A fitted model's guesses (not calculations).

Au3Mg (100) (space group #8) by an ML model of the study of adsorption in HSE06+D4 (starting from r2SCAN's structures) => oxygen adsorption energy E_ads at the HSE06-D4 level 1.19 eV
NTaTi (01-12) (space group #156) by an ML model of the study of adsorption in HSE06 (starting from r2SCAN's structures) => hybrid-DFT (HSE06) adsorption energy for *H -1.35 eV
Al4Ge3Ni3 (110) (space group #229) by ML-RPBE => ΔE_H (RPBE) -0.13 eV
YAl16FeCu3Rh3 (space group P3m1), (10-13) surface by an ML model of the study of adsorption in HSE06+D4 (starting from r2SCAN's structures) => oxygen adsorption energy E_ads at the HSE06-D4 level -2.03 eV
AgBaScTe3 (010) (space group #63) by ML-RPBE => ΔE_N (RPBE) 1.94 eV
B2Co2Tb (001) (space group #139) by an ML model of the study of adsorption in HSE06 (starting from r2SCAN's structures) => hybrid-DFT (HSE06) adsorption energy for *N -1.49 eV
Li11N36Zr24 (013) (space group #47) by ML-r²SCAN => H2O adsorption energy using the regularized-restored SCAN (r²SCAN) functional -1.04 eV
Pt5Cu4 (space group P-3m1), (0001) surface by an ML model of the study of adsorption in HSE06+D4 (starting from r2SCAN's structures) => hydrogen adsorption energy E_ads at the HSE06-D4 level -0.56 eV
Cu4Ge2La (211) (space group #136) by ML-RPBE => ΔE_H (RPBE) -0.28 eV
Ca3Pd13SiSr3 (110) (space group #25) by ML-r²SCAN => adsorption energy E_ads of O at the r2SCAN level -0.66 eV
Lu2O4Zn (001) (space group #70) by an ML model of the study of adsorption in HSE06 (starting from r2SCAN's structures) => hybrid-DFT (HSE06) adsorption energy for *H 0.46 eV
Co2Ga5Ni5Pt3 (111) (space group #139) by an ML model of the study of adsorption in HSE06 (starting from r2SCAN's structures) => hybrid-DFT (HSE06) adsorption energy for *H -0.71 eV
AuSc (110) (space group #221) by ML-RPBE => ΔE_S (RPBE) -2.40 eV
Al2C2Nb2TaTi (0001) (space group #164) by ML-r²SCAN => adsorption energy E_ads of H at the r2SCAN level -1.45 eV
HfP2Y (10-14) (space group #166) by an ML model of the study of adsorption in HSE06+D4 (starting from r2SCAN's structures) => sulfur adsorption energy E_ads at the HSE06-D4 level -1.11 eV
Cu2Nb3Sr (210) (space group #213) by an ML model of the study of adsorption in HSE06 (starting from r2SCAN's structures) => hybrid-DFT (HSE06) adsorption energy for *H -1.07 eV
As3C4Th6Y (110) (space group #122) by ML-r²SCAN => adsorption energy E_ads of F at the r2SCAN level -2.82 eV
Ca6RhAg5 (space group Cmmm), (110) surface by ML-RPBE => ΔE_H (RPBE) -0.42 eV
Ac5In3Sn2Bi5Sb5 (space group P-6m2), (0001) surface by ML-RPBE => ΔE_H (RPBE) 0.05 eV
Au10CaIn (100) (space group #47) by an ML model of the study of adsorption in HSE06 (starting from r2SCAN's structures) => energy of adsorption of OH from the Heyd–Scuseria–Ernzerhof (HSE06) functional -0.28 eV
SrZn8In4 (space group I4/mmm), (001) surface by an ML model of the study of adsorption in HSE06 (starting from r2SCAN's structures) => energy of adsorption of HCOO from the Heyd–Scuseria–Ernzerhof (HSE06) functional -1.97 eV
GeSe2Y3 (01-14) (space group #164) by ML-RPBE => ΔE_H (RPBE) 0.13 eV
ordered Sr0.5Ca0.5CrO4 (116) (space group #119) by ML-r²SCAN => adsorption energy E_ads of S at the r2SCAN level 1.21 eV
Co2La8Ni (01-12) (space group #166) by ML-r²SCAN => H2O adsorption energy using the regularized-restored SCAN (r²SCAN) functional -0.76 eV